Rough figures, taken from calculations and perturbed at random

monoclinic hafnia, complex formed by sulfur on the oxygen site and zirconium on the hafnium site; approximate HSE06; (-/0) level relative to the valence band maximum: 5.57 eV